# Estimates from a network trained on simulations

A N_{Ge} center in germanium nitride (Ge3N4) [#176] was studied in ML-r²SCAN with HSE06 band edges (remark: further charges may be stable), where its transition level above valence band (+1/0) equals 0.9 eV. Within ML-HSE06, amorphous Sb23As18Se51Te8 (remark: a learned potential made the glass) is found to have an estimated gap without tail states of 1.8 eV. Within ML-r²SCAN, NaLi2YAs2 [#164] is found to have an estimated band gap of 0.7 eV. The (113) surface of Cs6MgTi4O12 [P4/mmm] (from the bulk band edges) was studied in ML-r²SCAN, where its ionization potential equals 4.2 eV. Within ML-HSE06, the (100) surface of AgLuF4 [#123] (from the bulk band edges) is found to have an ionization potential of 7.6 eV. A neutral Ag vacancy in AgAl3Se5 [C2221] (Ag-rich) was studied in ML-r²SCAN+rVV10, where its formation energy equals 0.9 eV. AgIrF7 [#62] was studied in ML-r²SCAN, where its formation energy equals -1.6 eV per atom. Within ML-r²SCAN, the (11-20) surface of Cs2TiW3O12 [#160] is found to have an ionization potential of 7.2 eV.